Surrogate-model predictions

compound; method; remark; work of separation [J/m²]
BaAg2(121) [Imma]/V2GaC(0001) [P63/mmc] interface; estimated r²SCAN+rVV10; -; 2.2
CrB4(100) [Pnnm]/W2B(101) [I4/mcm] interface; estimated r²SCAN+rVV10; -; 5.5
Ni2Ge(101) [Pnma]/Bi4Te3(10-14) [R-3m] interface; estimated r²SCAN+rVV10; this method failed a lab check: work of separation; 1.4
MgAg(110) [Pm-3m]/NiSi2(111) [Fm-3m] interface; estimated r²SCAN+rVV10; -; 2
Fddd RuGa2(111) on Cmcm DyCl3(001); estimated r²SCAN+rVV10; -; 0.5
WSi2(110) [I4/mmm]/PbSb2O6(11-20) [P-31m] interface; estimated r²SCAN+rVV10; this method failed a lab check: work of separation; 2.4
Li3Sb(111) [Fm-3m]/MnTe(0001) [P63/mmc] interface; estimated r²SCAN+rVV10; -; 0.6
NbN(10-10) [P-6m2]/PaAs(100) [Fm-3m] interface; estimated r²SCAN+rVV10; -; 2.2
CoB(001) [Pnma]/Sc5Si3(0001) [P63/mcm] interface; estimated r²SCAN+rVV10; -; 3.7
CuTe(001) [Pmmn]/Th(100) [Fm-3m] interface; estimated r²SCAN+rVV10; -; 1.8
Ta2C(10-10) [P-3m1]/Ni3C(11-23) [R-3c] interface; estimated r²SCAN+rVV10; -; 5.9
AuZn(110) [Pm-3m]/Mo2GaC(0001) [P63/mmc] interface; estimated r²SCAN+rVV10; -; 3.8